Bi₂GeSe₄(100) surface (Pnma, #62)
functional: ML-r²SCAN+rVV10
predicted surface electronic gap: 0.8 eV

C₄H₁₂ClP (I4/mmm, #139)
functional: ML-r²SCAN+rVV10 shifted to the HSE06 gap
direct absorption edge (α = 10 μm⁻¹): 6.6 eV

CoHfW₂S₆ (P-6m2, #187)
functional: ML-r²SCAN+rVV10
abs(P(EF)): 1 %

NbNiRuPt (Pmmm, #47)
functional: ML-r2SCAN meta-GGA
elastic stiffness C12: 205 GPa